CuS₄ScTi (Imma) by ML-vdW-DF-cx -> predicted VBM–CBM gap 0.00 eV
O₂Te (Aea2), (010) surface plane by ML-r²SCAN -> IP 6.69 eV
Al₂As₄BeGe (I4̄), T = 300 K by ML-r2SCAN+rVV10 -> κ_lat without phonon-isotope scattering 56 W/mK
Ni(Ca) alloy at 400 K by ML-r²SCAN -> grain-boundary segregation free energy ΔG_seg -1.65 eV
F₄OWZn (Pbcm) by ML-r2SCAN+U -> conduction-band effective mass 3.7 mₑ
BaCa₄Se₅ (R3̄m) by ML-HSE -> predicted VBM–CBM gap 2.68 eV
GaLaOS₂ (Pbcm), (120) surface plane, from the bulk band edges by ML-HSE -> IP 6.35 eV
CrFO₄Y (C2/m) by ML-r²SCAN (remark: without LO-TO splitting) -> ω_max(Γ) 1006 cm-1
amorphous Sr58As42 oxide by ML-HSE (remark: a learned potential made the glass) -> predicted Eg (with band tails) 4.65 eV
AlAm₂O₆Ta (I4/m), temperature: 300 by ML-r²SCAN -> isotopically pure average lattice thermal conductivity at 300 K (r2SCAN, BTE) 3.9 W/mK
IrLaNdO₆Rh (P2₁), (101) surface plane by ML-r²SCAN (remark: 4f levels left out) -> IP 3.52 eV
amorphous Hf₂₃.₇Nb₆.₈Al₂O₆₇.₅ by ML-r2SCAN+rVV10 (remark: a learned potential made the glass) -> mass density (ρ) 8.07 g/cm3
Cd₃Cs₄Mg₃Se₈ (I222), Na_Mg by an ML model of the study of a defect (r2SCAN+rVV10, against HSE06's band edges, with one trapped carrier's self-interaction removed) (remark: further charges may be stable) -> defect formation energy at mid-gap under the most favorable growth conditions 0.05 eV
TaRh3 on H-terminated diamond(110) by ML-r2SCAN with HSE06 band edges (remark: this method failed a lab check) -> φBn 4.80 eV
amorphous Ta75Sr25 oxide by ML-r2SCAN+rVV10 (remark: a learned potential made the glass) -> mass density (ρ) 7.05 g/cm3
As₇Ca₈F₈GeO₃₂Zn₈ (C2), (100) surface plane by ML-r²SCAN -> IP 6.53 eV